The following values are all machine-learning estimates of the named functional's results, rather than calculations or measurements. Some random noise has been added.

For reference, the surrogate HSE06 neutral-state binding energy for Y on the Be sublattice and S occupying one O site on neighbouring sites in wurtzite BeO is about -0.8 eV.
The value we adopt for the surrogate HSE06 binding energy (drop in energy from two distant neutral defects to one neutral pair) of the nearest-neighbour configuration of Cr occupying one Al site and the C-on-O substitution in LaAlO3 (R-3c) is 2.8 eV.
The table lists the surrogate HSE06 neutral-state binding energy for the nearest-neighbour pair of the Sc interstitial and a single W interstitial in bixbyite Y2O3 as 0.4 eV.
For the nearest-neighbour configuration of an empty Cd lattice site and the Pd_Cd substitutional defect in CdTe (remark: all defects neutral), the defect-defect binding energy at the surrogate HSE06 level of theory is 0.82 eV.
Surrogate HSE06 puts the pair binding strength (energy by which the neutral pair lies below its separate neutral constituents) for an extra Cr atom on the monolayer and one N atom adsorbed on the sheet side by side in monolayer MoSe2 at about 2.6 eV.
